Surrogate-model predictions

| Formula | Case | Theory | Migration barrier [eV] |
|---|---|---|---|
| wurtzite GaN | Ta_i, q = +1 | ML-estimated HSE06 | 1.45 |